triclinic ordered Hg0.5Zn0.5InAlSnAsP3 in P1, No. 1; ML-DD-RSH-CAM with spin-orbit coupling; predicted E_g 1.6 eV
CaSi on AlGaSb2(110); ML-r2SCAN with HSE06 band edges (remark: this method failed a lab check); n-type barrier height 0.3 eV
amorphous Ti-Si-O (cation ratio Ti:Si = 63:37); ML-r2SCAN+rVV10 (remark: a learned potential made the glass); formation energy -3.1 eV/atom
ML WSSe (S side down) in contact with CoSi2(110); ML-r2SCAN+rVV10; unrelaxed W_sep 0.6 J m⁻²
cubic Pd2Y in Fd-3m, No. 227, (111) surface plane; ML-r2SCAN+rVV10; work function φ 3.4 eV
Ti10Cu4IrRuPt4 in P3m1; ML-r2SCAN meta-GGA; ΔE_f -0.6 eV/atom
SrSnO3(001) with an Ag(001) overlayer; ML-r2SCAN+rVV10 (remark: this method failed a lab check); work of separation (WoS) 1.1 J m⁻²
VMoC in P21/c; ML-r2SCAN meta-GGA; predicted E_g 0.0 eV
Tb4Y10SiBr16Cl6 in Pccm; ML-r2SCAN+rVV10; shear modulus 16 GPa
tetragonal Ba2CaWO6(101)/layered LiNbO2(0001) interface; ML-r2SCAN+rVV10 with HSE06 band edges; hole barrier from the film into the substrate -2.9 eV
rhombohedral magnesium cyanamide in R-3m, No. 166, Si_N; ML-HSE06 hybrid DFT (remark: further charges may be stable); trap level E_t − E_v (0/+) 2.2 eV
trigonal SiSnGeTe4S2 in P-3, No. 147; ML-HSE06 hybrid DFT; high-frequency dielectric constant 9
C28H34Cl4O2 in P-1; ML-r2SCAN+rVV10; effective mass of electrons 7 m_0
cubic YNaTe2 in Fd-3m, No. 227, (211) surface plane; ML-RPBE; RPBE adsorption energy of C 4.5 eV
interface between Y2C and H-terminated diamond(111); ML-r2SCAN with HSE06 band edges (remark: this method failed a lab check); n-type barrier height 3.5 eV
amorphous In59Ti25Y16 oxide; ML-r2SCAN with HSE06's shift (remark: a learned potential made the glass; this method failed a lab check); predicted optical gap E_opt from Tauc extrapolation 3.5 eV